Hf$_{2}$IrSn [P6$_{3}$22, no. 182] by ML-r2SCAN meta-GGA => interband ε2 (5 eV) 13
Ba3Pd2Bi4 [C2/m] by ML-r²SCAN+rVV10 => resistivity times mean free path along best axis 40 ×10⁻¹⁶ Ω m²
Ga$_{0.875}$Al$_{0.125}$N/Al$_{0.9375}$In$_{0.0625}$N, coherently strained to (0001)-oriented AlN by ML-HSE06+SOC => estimated first layer's gap 3.5 eV
CrAs$_{4}$Sb$_{8}$ [C2/m, no. 12] by ML-r²SCAN+rVV10 => magnetisation 0.01 T
I4/mmm Ba2ZnN2(001) on Pm-3m SrTiO3(100) by ML-r²SCAN+rVV10 with HSE06 band edges => conduction offset (film less substrate) -0.4 eV
In(101)/Ni$_{2}$Si(100) (Co2Si structure) by ML-r²SCAN+rVV10 (remark: this method failed a lab check) => work of adhesion (at most twice the metal's surface energy) 1.0 J/m²
Sc$_{5}$RhPt$_{4}$ [P4/mmm, no. 123] by ML-r2SCAN meta-GGA => elastic constant (C12) 128 GPa
Sr2CoSi2O7 [C2/c] by ML-r²SCAN+U shifted to the HSE06 gap => refractive index at 589 nm 1.7
Ca$_{2}$LaAgSe$_{4}$ [P2/m, no. 10] by ML-r²SCAN+SOC => r2SCAN gap with the coupling 1.3 eV
Ba$_{4}$Al$_{10}$Ga$_{6}$Cu$_{3}$Ir$_{3}$ [Pmmn, no. 59] by ML-r2SCAN meta-GGA => elastic constant (C13) 43 GPa
AgSn$_{4}$Cu [C2/c, no. 15] by ML-r2SCAN meta-GGA => highest plasma frequency 6.1 eV
W$_{6}$Ti$_{4}$N [Pbam, no. 55] by ML-r2SCAN meta-GGA => formation energy with spin-orbit coupling -0.3 eV/atom